Estimates for ideal, clean interfaces

cubic Nb3Au(100) covered by hexagonal NbN(10-12)
functional: estimated r2SCAN+rVV10
work of separation: 4 J/m^2

cubic RbI(110) covered by HfO2(010) (Pbca)
functional: estimated r2SCAN+rVV10
work of separation: 0.5 J/m^2

rhombohedral B13C2(0001) covered by tetragonal Hf3Si2(110)
functional: estimated r2SCAN+rVV10
work of separation: 4.9 J/m^2

hexagonal YSi2(11-20) covered by tetragonal FePd(101)
functional: estimated r2SCAN+rVV10
work of separation: 2.7 J/m^2